Estimated by a model fitted to DFT

| Crystal | Functional | Remark | Result |
|---|---|---|---|
| NbSi2 (11−21)–Ru (0001) interface | ML-estimated r2SCAN+rVV10 | this method has passed no lab check, and failed one on pairs that react | interface separation energy 5.11 J/m^2 |
| tetragonal V3B2 (100) deposited on orthorhombic Nb2C (100) | ML-estimated r2SCAN+rVV10 | - | work of separation per unit area 5.32 J/m^2 |
| face-centered cubic Rh (100) deposited on orthorhombic PtSi (101) | ML-estimated r2SCAN+rVV10 | - | work of separation per unit area 4.1 J/m^2 |
| P4/mmm TiAl(101) on P6/mmm CoSn(20-21) | ML-estimated r2SCAN+rVV10 | - | work of separation per unit area 3.18 J/m^2 |
| cubic HfW2 (100) deposited on orthorhombic Bi2GeO5 (110) | ML-estimated r2SCAN+rVV10 | this method failed a lab check: work of separation | work of separation per unit area 3.5 J/m^2 |
| hexagonal TlInS2 (0001) deposited on rhombohedral Th3N4 (0001) | ML-estimated r2SCAN+rVV10 | - | work of separation per unit area 0.37 J/m^2 |
| orthorhombic PtSi (011) deposited on monoclinic ScAl3N4 (010) [wurtzite (11-20)] | ML-estimated r2SCAN+rVV10 | this method failed a lab check: work of separation | work of separation per unit area 2.25 J/m^2 |
| orthorhombic Ni3B (010) deposited on cubic Laves phase YNi2 (111) | ML-estimated r2SCAN+rVV10 | - | work of separation per unit area 4.28 J/m^2 |
| Fm-3m Al(111) on Fm-3m Ar(110) | ML-estimated r2SCAN+rVV10 | this method failed a lab check: work of separation | work of separation per unit area 0.13 J/m^2 |
| tetragonal Hf3Te2 (001) deposited on defect chalcopyrite ZnIn2Se4 (100) | ML-estimated r2SCAN+rVV10 | this method failed a lab check: work of separation | work of separation per unit area 0.23 J/m^2 |
| hexagonal TiSe (10-10) deposited on trigonal Ho2O2Se (01-11) | ML-estimated r2SCAN+rVV10 | this method failed a lab check: work of separation | work of separation per unit area 0.78 J/m^2 |
| Pm-3m YPt3(110) on Fd-3m CoAl2O4(100) | ML-estimated r2SCAN+rVV10 | this method failed a lab check: work of separation | work of separation per unit area 2.52 J/m^2 |
| hexagonal MoC (10-10) deposited on half-Heusler YPtSb (100) | ML-estimated r2SCAN+rVV10 | this method failed a lab check: work of separation | work of separation per unit area 2.6 J/m^2 |
| tetragonal Nb5Si3 (100) deposited on face-centered cubic Ag (111) | ML-estimated r2SCAN+rVV10 | - | work of separation per unit area 2.6 J/m^2 |
| Fm-3m Au(110) on P6/mmm HfB2(11-20) | ML-estimated r2SCAN+rVV10 | - | work of separation per unit area 3.11 J/m^2 |
| D88 Ti5Si3 (10-10) deposited on hexagonal Re (0001) | ML-estimated r2SCAN+rVV10 | - | work of separation per unit area 5.21 J/m^2 |
| LiYF4 (101)–Cu (001) interface | ML-estimated r2SCAN+rVV10 | this method failed a lab check: a work of adhesion's change between two substrates | interface separation energy 0.48 J/m^2 |
| Cu(001) on S-ended Ti2SC(0001) (211 MAX structure) | ML-estimated r2SCAN+rVV10 | this method has passed no lab check, and failed one on pairs that react | interface separation energy 2.07 J/m^2 |
| tetragonal ScVO4 (100) deposited on cubic Mg2Ge (110) | ML-estimated r2SCAN+rVV10 | - | work of separation per unit area 1.33 J/m^2 |
| trigonal CaSb2O6 (10-11) deposited on cubic ZrO2 (110) | ML-estimated r2SCAN+rVV10 | - | work of separation per unit area 1.89 J/m^2 |
| rock salt-type TaN (001)–Pt (001) interface | ML-estimated r2SCAN+rVV10 | this method has passed no lab check, and failed one on pairs that react | interface separation energy 4.51 J/m^2 |
| tetragonal Pt2Si (100) deposited on monoclinic NdSe2 (100) | ML-estimated r2SCAN+rVV10 | this method failed a lab check: work of separation | work of separation per unit area 1.2 J/m^2 |
| hexagonal Re (10-10) deposited on hexagonal MnSb (10-10) | ML-estimated r2SCAN+rVV10 | - | work of separation per unit area 2.91 J/m^2 |
| tetragonal Nb4O5 (201) deposited on tetragonal Sn (101) | ML-estimated r2SCAN+rVV10 | - | work of separation per unit area 1.37 J/m^2 |